ML-r2SCAN+U predicts that TiSn₃(PO₄)₆ [P1] has a modulus of hydrostatic compression of 51 GPa. ML-r2SCAN+rVV10 predicts that C₁₄H₁₅N₃O₃ [P-1] has an electron DOS effective mass of 7.8 m_0. ML-DFT-r2SCAN predicts that Zr4Co3Rh [R-3m] has a charge-current spin polarization P_j of 34 %. ML-r2SCAN with spin–orbit coupling predicts that K2TeWO6 [Pc] has a spin-splitting parameter α of the valence band of 0.0826 eV Å.